Neural-network predictions for possibly hypothetical materials (not simulated directly):

RuPbO4 in I41/a | ML-r2SCAN shifted to the HSE06 gap | optical absorption coefficient for vertical transitions at a wavelength of 589 nm 37.9 per μm
AlIn<sub>2</sub>V in I-4m2, tetragonal | ML-r2SCAN | λ<sub>dip</sub> (reflectance) 508 nm
Ir<sub>2</sub>SnV in Fm-3m, cubic | ML-r2SCAN | d ln M/d ln V 1.12
Li14As2O3N6 in P-3 | ML-r2SCAN shifted to the HSE06 gap | n<sub>c</sub>(589 nm) 1.91
Cd<sub>2</sub>P<sub>4</sub>SiSn in I-4, tetragonal, Sn-site In, in the growth environment that most promotes this defect | ML-r2SCAN with HSE06 band edges (remark: further charges may be stable) | formation energy at the VBM for charge state -1 1.14 eV
lanthanum(III) hydride (LaH<sub>3</sub>) in P-3c1, trigonal, (10-10) surface plane | ML-r2SCAN | direction-averaged surface stress (tensile positive) 0.29 N/m
Al<sub>3</sub>CoLa in Pnma, orthorhombic | ML-r2SCAN | mass density 4.97 g/cm^3
rhombohedral La<sub>2</sub>Ni<sub>7</sub> | ML-r2SCAN | hyperbolic spectral bandwidth Δ(ħω) 0.000 eV
AuBa<sub>5</sub>Pd in C2/c, monoclinic | ML-r2SCAN | cohesive energy with SOC 2.92 eV/atom
Cs<sub>3</sub>I<sub>9</sub>P<sub>2</sub> in P6<sub>3</sub>/mmc, hexagonal | ML-r2SCAN+rVV10 shifted to the HSE06 gap | n<sub>c</sub>(589 nm) 2.86
MnSi<sub>2</sub>V in P4/mmm, tetragonal | ML-r2SCAN | interband imaginary permittivity ε″ at 0.5 eV 53
Al<sub>2</sub>P<sub>4</sub>Sc in R-3m, rhombohedral | ML-r2SCAN+rVV10 | volume per atom 19.9 Å³ per atom